{"compound": "AlF3", "space_group": "R3", "system": "(01-12) surface, from the bulk band edges", "method": "ML-DFT (r2SCAN)", "ionization energy [eV]": 11.44}